Crystal & Method & Remark & E$_{c}$(Hg$_{0.1875}$Zn$_{0.1875}$Mg$_{0.625}$S) - E$_{c}$(In$_{0.1875}$Al$_{0.8125}$As$_{0.75}$Sb$_{0.25}$) [eV] \\
\hline
interface of In$_{0.1875}$Al$_{0.8125}$As$_{0.75}$Sb$_{0.25}$ with Hg$_{0.1875}$Zn$_{0.1875}$Mg$_{0.625}$S on a (001) GaAs substrate & ML-HSE06 + spin-orbit coupling & this method failed a lab check & -0.33 \\